Compound	Symmetry	Theory	Remark	Estimated band gap [eV]
HfTiS4	P21212	ML-hybrid DFT (HSE06)	-	1.00
ZnMg2Li15Sb3Te6	No. 12	ML-HSE06+D3	-	1.87
Rb2KMg3H9	R-3m	ML-hybrid DFT (HSE06)	-	3.92
ZnH2S	R3m	ML-hybrid DFT (HSE06)	-	4.29
intermetallic SrCaIr4	No. 216	ML-hybrid DFT (HSE06)	-	0.00
barium neodymium titanium oxide Ba2Nd4Ti5O18	No. 41	ML-hybrid DFT (HSE06)	4f levels left out	3.98
ZnAg6Ge3Te2S8	No. 5	ML-hybrid DFT (HSE06)	-	1.50
K5GeAs3	No. 62	ML-HSE06+D3	-	1.36
C18H14N4O2S	No. 2	ML-hybrid DFT (HSE06)	-	3.14
Ag2SiBiS4	Pmn21	ML-hybrid DFT (HSE06)	-	0.00
Np(ClO3)4	P42/n	ML-hybrid DFT (HSE06)	-	3.42
TlSbRhCl7	No. 143	ML-hybrid DFT (HSE06)	-	2.75